Machine-learning estimates, not calculations

Compound & Method & Remark & Work of separation [J/m²] \\
\hline
C2/m Pt3Si(110) on P6422 TaSi2(10-10) & ML-predicted r²SCAN+rVV10 & - & 3.82 \\
TaN-terminated Ta$_2$N ($\bar{1}$2$\bar{1}$1)–Ag (001) interface & ML-predicted r²SCAN+rVV10 & this method has passed no lab check, and failed one on pairs that react & 2.68 \\
film of P6$_3$/mmc NbSe$_2$ (0001) on P4/nmm CuMnAs (100) & ML-predicted r²SCAN+rVV10 & - & 1.1 \\
film of Pm$\bar{3}$m LaMg (110) on P4$_2$/mnm SnO$_2$ (110) & ML-predicted r²SCAN+rVV10 & this method failed a lab check: work of separation & 3.23 \\
film of P2$_1$/m Ta$_2$Se$_3$ (10$\bar{1}$) on Pa$\bar{3}$ PdAs$_2$ (110) & ML-predicted r²SCAN+rVV10 & - & 0.61 \\
film of R$\bar{3}$m PdCoO$_2$ (01$\bar{1}$2) on F$\bar{4}$3m ZnTe (110) & ML-predicted r²SCAN+rVV10 & this method failed a lab check: work of separation & 0.95 \\
IrO$_2$ (110)–Bi (0001) interface & ML-predicted r²SCAN+rVV10 & this method has passed no lab check, and failed one on pairs that react & 1.21 \\
film of Pmn2$_1$ Cu$_3$AsS$_4$ (110) on 4H SiC (10$\bar{1}$0) & ML-predicted r²SCAN+rVV10 & - & 2.23 \\
film of F$\bar{4}$3m BP (111)A on P6$_3$/mmc LiO (0001) & ML-predicted r²SCAN+rVV10 & - & 1.49 \\
P4/mmm TiAl(101) on Pnna BiTaO4(010) & ML-predicted r²SCAN+rVV10 & this method failed a lab check: work of separation & 1.42 \\
film of P4$_2$/nmc ZrO$_2$ (100) on Pna2$_1$ CdP$_2$ (100) & ML-predicted r²SCAN+rVV10 & - & 0.92 \\
film of R$\bar{3}$ CaPdF$_6$ (01$\bar{1}$2) on C2/c Nb$_2$O$_5$ (100) & ML-predicted r²SCAN+rVV10 & - & 0.86 \\
Cu3Au(111) on TiN(110) (rock salt structure) & ML-predicted r²SCAN+rVV10 & this method has passed no lab check, and failed one on pairs that react & 2.57 \\
Cmc21 BaZnF4(010) on Fm-3m MgO(100) & ML-predicted r²SCAN+rVV10 & - & 0.41 \\
film of P6$_3$/mmc Ru (10$\bar{1}$0) on Pm$\bar{3}$m TbHg (110) & ML-predicted r²SCAN+rVV10 & - & 3.7 \\
film of P4$_2$/mnm MnO$_2$ (101) on Pmc2$_1$ AlInN$_2$ (010) [wurtzite (10-10)] & ML-predicted r²SCAN+rVV10 & - & 1.66 \\
film of F$\bar{4}$3m BAs (111)A on P$\bar{3}$m1 CaCd$_2$As$_2$ (0001) & ML-predicted r²SCAN+rVV10 & - & 0.49 \\
Mo-terminated Mo$_3$Si (001)–CuPd (110) interface & ML-predicted r²SCAN+rVV10 & this method has passed no lab check, and failed one on pairs that react & 3.68 \\
film of I4mm Pb$_2$ZrTiO$_6$ (110) [perovskite (100)] on Fm$\bar{3}$m Rb$_2$O (111) & ML-predicted r²SCAN+rVV10 & - & 1.11 \\
Fm-3m SnTe(100) on Fm-3m CaS(100) & ML-predicted r²SCAN+rVV10 & - & 0.37 \\
film of Pm$\bar{3}$m TbMg (110) on Fm$\bar{3}$m TiN (100) & ML-predicted r²SCAN+rVV10 & - & 1.88 \\
film of Fm$\bar{3}$m NaF (100) on P4/nmm PrOI (001) & ML-predicted r²SCAN+rVV10 & - & 0.17 \\
film of Pm$\bar{3}$n V$_3$Si (110) on Pm$\bar{3}$m HoHg (100) & ML-predicted r²SCAN+rVV10 & - & 3.37 \\
film of Pm$\bar{3}$m TaIr$_3$ (100) on Cmcm NiB (111) & ML-predicted r²SCAN+rVV10 & - & 5.05 \\
OsO$_2$ (101)–Zn (0001) interface & ML-predicted r²SCAN+rVV10 & this method has passed no lab check, and failed one on pairs that react & 1.4 \\
Al-terminated Nb$_2$AlC (0001)–Al (111) interface & ML-predicted r²SCAN+rVV10 & this method has passed no lab check, and failed one on pairs that react & 2.38 \\
film of Pm$\bar{3}$m HoTl (111) on P6$_3$/mmc MgMoN$_2$ (10$\bar{1}$0) & ML-predicted r²SCAN+rVV10 & this method failed a lab check: work of separation & 2.18 \\
film of P$\bar{3}$m1 SiTe$_2$ (10$\bar{1}$0) on I4$_1$/a CaMoO$_4$ (112) & ML-predicted r²SCAN+rVV10 & this method failed a lab check: work of separation & 0.63 \\
Pm-3n Nb3Au(111) on Pm-3n Nb3Sn(111) & ML-predicted r²SCAN+rVV10 & - & 4.43 \\
film of P$\bar{3}$m1 SiTe$_2$ (01$\bar{1}$1) on Fm$\bar{3}$m BaF$_2$ (111) & ML-predicted r²SCAN+rVV10 & this method failed a lab check: work of separation & 0.21 \\
film of Fm$\bar{3}$m Ac (111) on I4/mmm Pa (110) & ML-predicted r²SCAN+rVV10 & - & 2 \\
P21/m HfS3(001) on P-3m1 CaMg2As2(0001) & ML-predicted r²SCAN+rVV10 & - & 0.54 \\